crystal, space group, theory, result
Y3CuZn, C2/m, ML-r²SCAN, ρ_0λ product 27.8 ×10⁻¹⁶ Ω m²
tetragonal AlNi14P, "P4/mmm, No. 123", ML-r²SCAN, ρ_0λ product 10.9 ×10⁻¹⁶ Ω m²
Zr2InN(0001) (P6_3/mmc)/Ca3VN3(100) (Cmcm) stack, -, ML-r2SCAN+rVV10, interfacial dipole 2.89 eV
YInOS2, P21/m, ML-r2SCAN shifted to the HSE06 gap+SOC, real refractive index (589 nm) 2.48
tetragonal Au2Ca5Sb, "I4/mcm, No. 140", ML-r²SCAN, SOC-corrected formation energy -0.86 eV/atom
tetragonal Co9FeNb2, "P4/mmm, No. 123", ML-r²SCAN, imaginary part of the relative permittivity at 633 nm 42.0
Ca2CrAuN, P4/mmm, ML-r²SCAN, imaginary part of the interband dielectric function at 5 eV 4.62
trigonal Ni5CuAl5MnLa6, "P3m1, No. 156", ML-r²SCAN, dip reflectivity R_dip 53.1 %